Estimated by a model fitted to DFT

- 3C-SiC, gold-sodium pair (Au_Si–Na_i): estimated HSE06 binding energy (positive if they attract) (Au_Si(-1) + Na_i(+1) → Au_Si–Na_i(0)) 1.02 eV
- monoclinic HfO2 [P21/c], silver-lutetium pair (Ag_Hf–Lu_Hf): ML-HSE06 binding energy (positive if they attract) (Ag_Hf(+1) + Lu_Hf(-1) → Ag_Hf–Lu_Hf(0)) 0.79 eV